Estimated by a model fitted to DFT

tetragonal ZrO2, In in interstitial configuration carrying total charge +1 / ML-predicted r2SCAN / diffusion barrier 1.39 eV
ZnO, In_i, q = +1, wurtzite / ML-estimated HSE06 / migration energy 0.93 eV
bulk 2H-WS2, interstitial I atoms in charge state +1 / ML-r2SCAN / energy barrier for diffusion (excluding formation) 0.85 eV
GaP, Br on P moving with a neighbouring V_P with charge -1, zinc-blende / estimated r2SCAN / migration barrier 2.9 eV
Ge in Fd-3m, Ti_Ge–V_Ge complex in the -2 charge state, diamond-cubic / surrogate HSE06 / migration barrier 1.51 eV
GeO2, Se_O-V_O pair in the 0 charge state, α-quartz / ML-predicted HSE06 / migration energy 3.76 eV
ZnSe in F-43m, vacancy-mediated Zr diffusion, zinc-blende, on Zn's site, paired with a vacancy of Zn, charge -2 / ML-HSE06 / energy barrier for diffusion (excluding formation) 1.72 eV
hexagonal La2O3, +1 state of interstitially diffusing Ni / ML-estimated HSE06 / migration barrier 0.64 eV
zinc-blende GaAs, Hf interstitial carrying total charge +4 / ML-r2SCAN / kinetic barrier to long-range diffusion 2.18 eV
AlN in P63mc, 0 state of diffusing Cd interstitials, wurtzite / ML-estimated HSE06 / migration barrier 0.5 eV
Si in Fd-3m, Fe_Si–V_Si pair with charge -1, diamond-cubic / ML-r2SCAN / migration energy 1.37 eV
HfZrO4 in Pc, Ar migration by the interstitial mechanism, ordered ferroelectric, charge 0 / surrogate HSE06 / migration barrier 1.51 eV
ZnTe in F-43m, Fe(Zn) diffusing via V(Zn), q = -2, zinc-blende / ML-r2SCAN / long-range migration barrier 1.22 eV
CdTe in F-43m, N interstitial [-3], zinc-blende / estimated r2SCAN / energy barrier for diffusion (excluding formation) 1.41 eV
TiN in Fm-3m, Ga_N–V_N pair, rock-salt / ML-estimated r2SCAN / migration barrier 3.57 eV
Y3Al5O12 in Ia-3d, O-site C with an adjacent O vacancy in charge state 0, garnet / surrogate HSE06 / energy barrier for diffusion (excluding formation) 1.81 eV
TiC in Fm-3m, F_Ti with a neighbouring V_Ti, rock-salt / ML-estimated r2SCAN / long-range migration barrier 5.17 eV
SnO in P4/nmm, In(i)(+3), tetragonal / ML-predicted r2SCAN / migration barrier 0.8 eV
Al2O3 in R-3c, Mn migration by the interstitial mechanism, corundum, charge +2 / ML-r2SCAN / rate-limiting migration barrier 3.42 eV
MoS2 in P63/mmc, migration of interstitial P, bulk 2H, charge +1 / ML-estimated r2SCAN / migration barrier 0.93 eV
InGaZnO4, Te on interstitial sites with charge +4, ordered crystalline / ML-HSE06 / migration energy 1.72 eV
SiC, interstitial In atom, q = +3, 4H / surrogate r2SCAN / diffusion barrier 2.71 eV
NiSi2 in Fm-3m, La migration by the vacancy mechanism, fluorite-type, on Ni's site, paired with a vacancy of Ni / surrogate r2SCAN / migration enthalpy 3.81 eV
YF3 in Pnma, As_int(-1), orthorhombic / surrogate r2SCAN / energy barrier for diffusion (excluding formation) 0.65 eV
diamond, Re_i^+3 / ML-r2SCAN / hopping barrier for long-range diffusion 2.94 eV
TiO2 in I41/amd, Mn on interstitial sites in the +2 charge state, anatase / estimated r2SCAN / long-range migration barrier 0.76 eV
ZnS, I on the S site paired with a S vacancy in charge state -1, zinc-blende / estimated HSE06 / energy barrier for diffusion (excluding formation) 2.83 eV
InP in F-43m, C_P bound to a nearest-neighbour P vacancy carrying total charge 0, zinc-blende / estimated r2SCAN / kinetic barrier to long-range diffusion 2.3 eV
BeO, interstitial S atoms with charge 0, wurtzite / ML-r2SCAN / kinetic barrier to long-range diffusion 1.51 eV
bulk hexagonal BN, interstitially diffusing Nb, q = +3 / surrogate r2SCAN / migration barrier 0.69 eV
rutile tin(IV) oxide, interstitial vanadium diffusion, 5+ charge state / ML-estimated DFT (r2SCAN) / migration barrier 0.69 eV
HfO2 in P21/c, Se migration by the vacancy mechanism, monoclinic, on O's site, paired with a vacancy of O, charge 0 / ML-estimated r2SCAN / long-range migration barrier 3.37 eV